# Estimates from a network trained on simulations for known or invented materials (not calculations)

Task: estimate the ML-r2SCAN result for Y2V3Ge4 [P41212, No. 92].
Answer: Fermi-level density of states 0.362 per eV per atom

Q: What does ML-r2SCAN give for ScIrAl [Cmcm, No. 63]?
A: The Fermi-level density of states is 0.509 per eV per atom.

Task: estimate the ML-r2SCAN result for Y9CrIn3Ag3Au36 [R3m, No. 160].
Answer: Fermi-level density of states 0.355 per eV per atom

Q: What does ML-r2SCAN give for Ta3Co9Ir28 [Pmmm]?
A: The Fermi-level density of states is 0.83 per eV per atom.

Task: estimate the ML-r2SCAN result for Sr2PtGa3 [Pmm2].
Answer: Fermi-level density of states 0.484 per eV per atom

Q: What does ML-r2SCAN give for CMnAsF [P4/nmm, No. 129]?
A: The Fermi-level density of states is 0.153 per eV per atom.

Q: What does ML-r2SCAN give for Sc2Rh5CuB2 [P4/mbm, No. 127]?
A: The Fermi-level density of states is 0.495 per eV per atom.

Q: What does ML-r2SCAN give for MgVRu2 [P4/mmm]?
A: The Fermi-level density of states is 0.605 per eV per atom.

Q: What does ML-r2SCAN give for CaZrNi2Ga2 [P-3m1, No. 164]?
A: The Fermi-level density of states is 0.665 per eV per atom.

Q: What does ML-r2SCAN give for Pd9HfAl2 [P4/mmm, No. 123]?
A: The Fermi-level density of states is 0.568 per eV per atom.

Q: What does ML-r2SCAN give for ScGa2 [P6/mmm]?
A: The Fermi-level density of states is 0.390 per eV per atom.

Task: estimate the ML-r2SCAN result for CaNiPt [Imma, No. 74].
Answer: Fermi-level density of states 0.693 per eV per atom

Task: estimate the ML-r2SCAN result for Fe3Co5PtGa [P4mm].
Answer: Fermi-level density of states 0.468 per eV per atom

Task: estimate the ML-r2SCAN result for Y12Cu5In [Immm, No. 71].
Answer: Fermi-level density of states 0.76 per eV per atom

Task: estimate the ML-r2SCAN result for Ba2Pd2Rh [P4/mbm, No. 127].
Answer: Fermi-level density of states 0.478 per eV per atom

Task: estimate the ML-r2SCAN result for YSc3Zn2 [Pmc21, No. 26].
Answer: Fermi-level density of states 0.323 per eV per atom

Task: estimate the ML-r2SCAN result for Ba3YGe8 [R3m, No. 160].
Answer: Fermi-level density of states 0.303 per eV per atom

Task: estimate the ML-r2SCAN result for Zr2V3Ge4 [P21/c].
Answer: Fermi-level density of states 0.484 per eV per atom

Q: What does ML-r2SCAN give for Pr3Hf2Zr6Zn11Au4 [P-42m, No. 111]?
A: The Fermi-level density of states is 0.517 per eV per atom.

Task: estimate the ML-r2SCAN result for Ba2PdIn3As4 [P-4m2, No. 115].
Answer: Fermi-level density of states 0.311 per eV per atom

Q: What does ML-r2SCAN give for MgRuPt4 [Pbam, No. 55]?
A: The Fermi-level density of states is 0.82 per eV per atom.

Q: What does ML-r2SCAN give for ScLa4S8 [R-3m, No. 166]?
A: The Fermi-level density of states is 0.584 per eV per atom.

Q: What does ML-r2SCAN give for Ce3AsC [C2/m, No. 12]?
A: The Fermi-level density of states is 0.87 per eV per atom.

Task: estimate the ML-r2SCAN result for Nb5Pt4Fe [P4/mmm].
Answer: Fermi-level density of states 0.631 per eV per atom